crystal & symmetry & theory & maximum effective transverse piezoelectric stress constant of a clamped thin film [C/m2] \\
\hline
BaTiSi3O9 & P-6c2 & ML-r2SCAN & 0.073 \\
Sc3GaS6 & Cmc2_1 & ML-r2SCAN & 0.253 \\
ZnCd4Te5 & R3m & ML-r2SCAN+rVV10 and r2SCAN & 0.076 \\
HoInO3 & P2_1 & ML-r2SCAN & 0.191 \\
NdAlGe2O7 & Ccc2 & ML-r2SCAN and HSE06 & 1.08 \\
Mg2(AlO3)(OH) & P2_1 & ML-r2SCAN & 0.65 \\
YV(P2O7)2 & P1 & ML-r2SCAN+U and HSE06 & 0.51 \\
RbTaB2O6 & Cc & ML-r2SCAN & 0.67 \\
AgSb5S8 & F-43m & ML-r2SCAN+rVV10 and r2SCAN & 0.239 \\
As4Te3S3 & R3m & ML-r2SCAN+rVV10 and r2SCAN & 2.92 \\
Sr2ZnAs2 & Cmc21 & ML-r2SCAN & 1.25 \\
BaBiSi5O2N7 & P1 & ML-r2SCAN & 1.19 \\